In place of calculations or measurements, all entries below give a machine-learned model's estimate of what the named method would yield. Some random noise has been added.

Within the surrogate hybrid DFT (HSE06) approximation, the binding energy (positive if bound) for neutral pair from neutral constituents for Bi on Te's site next to Sn on Cd's site in zinc-blende CdTe (F-43m) takes the value about 1.8 eV.
When the Pd_i defect at the interface that SiGe(001) forms with Ti (remark: an idealized interface) is treated with surrogate DFT (r2SCAN), the segregation energy (negative when the best interface site is more stable than a site inside the semiconductor) is -2.0 eV.
Q: What is the surrogate hybrid DFT (HSE06) binding energy (positive if they attract) (between neutral defects) for Zr on Ge's site next to interstitial Co in diamond-cubic Ge (Fd-3m)? A: 1.7 eV.
Entry for a nearest-neighbor Sb_O–F_O pair in HfZrO4 (HZO) (Pc, #7, an ordered alloy): surrogate hybrid DFT (HSE06) binding energy (positive if they attract) (between neutral defects) = about 2.57 eV.
Estimated segregation energy per dopant atom for the AuAl2 (fluorite type)/SiGe(001) heterointerface hosting a substitutional tellurium atom (remark: an idealized interface) (surrogate DFT (r2SCAN)): -2.4 eV.
